1. monoclinic Y6SiSe3O2 (space group C2/m): ML-r2SCAN+rVV10 interband ε2 (1.5 eV) 7
2. Mg5Ag4Al (space group P4/mmm): ML-DFT (r2SCAN) interband ε2 (1.5 eV) 28
3. trigonal Ca2SnBiAs5 (space group P3m1): ML-r2SCAN+rVV10 interband ε2 (1.5 eV) 10
4. Co4Au3Cu (space group P4/mmm): ML-DFT (r2SCAN) interband ε2 (1.5 eV) 25
5. LaY6Ga3Pd5Ru8 (space group P4/mmm): ML-DFT (r2SCAN) interband ε2 (1.5 eV) 22
6. orthorhombic Pt2VGe (space group Pmma): ML-DFT (r2SCAN) interband ε2 (1.5 eV) 32
7. cubic HfNbCrIr (space group F-43m): ML-DFT (r2SCAN) interband ε2 (1.5 eV) 39
8. trigonal SrCaMg2S2 (space group P-3m1): ML-DFT (r2SCAN) interband ε2 (1.5 eV) 8
9. tetragonal Y2MgPt4Si3 (space group P-4m2): ML-DFT (r2SCAN) interband ε2 (1.5 eV) 15
10. hexagonal Cu2Rh5Ge (space group P-62m): ML-DFT (r2SCAN) interband ε2 (1.5 eV) 40
11. Y3RhMn3P2 (space group P-62m): ML-DFT (r2SCAN) interband ε2 (1.5 eV) 19
12. La2PtAgSn2 (space group P-6m2): ML-DFT (r2SCAN) interband ε2 (1.5 eV) 19